Output of a DFT surrogate for known or invented materials (not calculations)

ML-r²SCAN run on monoclinic SrSi2O5 in #15, neutral vacant oxygen site, O-rich finished: net magnetic moment change Δμ = 0.0 Bohr magnetons